These calculated values have been blurred a little, so none is exact

{"compound": "β-Ga2O3", "space_group": "C2/m", "system": "complex of a Hf_Ga substitution and Ti on the Ga site", "method": "approximate HSE06", "charge-conserving binding energy for Hf_Ga(+1) + Ti_Ga(+1) → Hf_Ga–Ti_Ga(+2) [eV]": -0.26}
{"compound": "Hf0.5Zr0.5O2 in hafnia's polar orthorhombic form, with Hf and Zr in alternate (001) planes", "system": "Ta in place of one Hf atom beside Al at a Hf site", "method": "approximate HSE06", "thermodynamic charge transition level (+1/0) from the valence band [eV]": 0.94}
{"compound": "wurtzite ZnO", "system": "V_O-H_i pair", "method": "approximate HSE06", "binding energy (positive if they attract) (Fermi level at the valence band's top) [eV]": -0.73}
{"compound": "ferroelectric orthorhombic HfO2", "system": "Mg at a site normally held by Hf and an interstitial H atom on neighbouring sites", "method": "approximate HSE06", "ε(-1/-3) measured down from the conduction band edge [eV]": 1.59}
{"compound": "zinc-blende InP", "space_group": "F-43m", "system": "single O atom replacing P paired with Se substituting for P at nearest-neighbour distance", "method": "approximate HSE06", "remark": "the host may rearrange around O_P–Se_P(0)", "equilibrium binding energy at the conduction band's bottom [eV]": 0.75}
{"compound": "bixbyite Y2O3", "system": "F at a site normally held by O with Ca at a site normally held by Y as its nearest neighbour", "method": "approximate HSE06", "remark": "a level of Ca_Y–F_O(-1) may be missing", "-1/-2 charge-state transition energy above the VBM [eV]": 6.2}
{"compound": "monoclinic ZrO2", "system": "Ti interstitial in charge state +2", "method": "approximate r2SCAN", "remark": "If the spin changes on the way, to 2 unpaired electrons, the barrier in HSE06 could be as low as 2.35 eV", "long-range migration barrier (along [1 0 1]) [eV]": 2.86}
{"compound": "sinoite (Si2N2O)", "system": "Al-on-Si substitution and the C_N substitutional defect on neighbouring sites", "method": "approximate HSE06", "binding energy associated with Al_Si(-1) + C_N(0) → Al_Si–C_N(-1) [eV]": -0.15}
{"compound": "alpha-Ge", "system": "single Ge vacancy and an interstitial O atom on neighbouring sites", "method": "approximate HSE06", "binding energy with pair and constituents neutral [eV]": 1.26}
{"compound": "Si-I", "system": "Zn on the Si sublattice as a nearest neighbour of Se at a site normally held by Si", "method": "approximate HSE06", "binding energy associated with Se_Si(+2) + Zn_Si(-1) → Se_Si–Zn_Si(+1) [eV]": 2.21}
{"compound": "α-quartz SiO2", "system": "vacant Si site next to a H_i interstitial", "method": "approximate HSE06", "binding energy (positive if they attract) (v_Si(-1) + H_i(+1) → v_Si–H_i(0)) [eV]": 3.61}
{"compound": "GeO2", "space_group": "P3121", "system": "diffusing Pd interstitials [0], α-quartz", "method": "approximate HSE06", "kinetic barrier to long-range diffusion (along [0 0 1]) [eV]": 0.12}
{"compound": "zinc-blende BAs", "system": "nearest-neighbor pair of a vacant B site and substitutional Si on the B sublattice", "method": "approximate HSE06", "pair binding energy (Si_B(+1) + v_B(-1) → Si_B–v_B(0)) [eV]": 0.8}
{"compound": "α-Al2O3", "system": "C-on-Al substitution next to the F_O substitutional defect", "method": "approximate HSE06", "remark": "C_Al–F_O can rearrange into a lower defect", "E_B (neutral) [eV]": 4.16}
{"compound": "3C-SiC", "system": "B on C's site next to B on C's site", "method": "approximate HSE06", "0/-1 thermodynamic level (from VBM) [eV]": 1.11}
{"compound": "zinc-blende GaAs", "space_group": "F-43m", "system": "complex of a nitrogen atom occupying an arsenic site and tellurium substituting for arsenic", "method": "approximate HSE06", "fixed-charge binding energy for N_As(0) + Te_As(+1) → N_As–Te_As(+1) [eV]": -0.22}
{"compound": "α-GaN", "system": "Cd replacing a Ga atom paired with a Si_Ga substitution", "method": "approximate HSE06", "transition level for +1/0 relative to the VBM [eV]": 0.31}
{"compound": "rock-salt MgO", "system": "O vacancy paired with interstitial H", "method": "approximate HSE06", "remark": "the atom fills the vacancy", "transition level above valence band (+3/+1) [eV]": 0.88}
{"compound": "rutile TiO2", "system": "V_O-H_i pair", "method": "approximate HSE06", "remark": "sensitive to the host's soft mode; v_O–H_i(+3) may not be converged", "reaction energy gain for v_O(+2) + H_i(+1) → v_O–H_i(+3) [eV]": 0.31}
{"compound": "wurtzite AlN", "system": "nearest-neighbour pair of a single S atom replacing N and the Be_Al substitutional defect", "method": "approximate HSE06", "binding energy (positive if they attract) (Be_Al(0) + S_N(+1) → Be_Al–S_N(+1)) [eV]": 0.99}
{"compound": "cubic diamond (C)", "system": "germanium in place of one carbon atom next to phosphorus on the carbon site", "method": "approximate HSE06", "remark": "at or just beyond a band edge in HSE06", "transition level above valence band (0/-1) [eV]": 4.63}
{"compound": "zinc-blende ZnTe", "system": "V_Te defect directly beside the Al_Zn substitutional defect", "method": "approximate HSE06", "remark": "Al_Zn–v_Te can rearrange into a lower defect; v_Te can rearrange into a lower defect", "energy gain upon Al_Zn(+1) + v_Te(0) → Al_Zn–v_Te(+1) [eV]": 0.31}
{"compound": "cuprite Cu2O", "system": "vacancy left by a missing O atom as a nearest neighbour of an empty O lattice site", "method": "approximate HSE06", "binding energy evaluated at mid-gap [eV]": -0.11}
{"compound": "crystalline InGaZnO4, with Ga and Zn ordered in rows", "system": "W_In-V_Ga complex", "method": "approximate HSE06", "remark": "W_In–v_Ga(0) can rearrange into a lower defect; W_In–v_Ga can rearrange into a lower defect", "(+1/0) level measured from the valence band maximum [eV]": 0.9}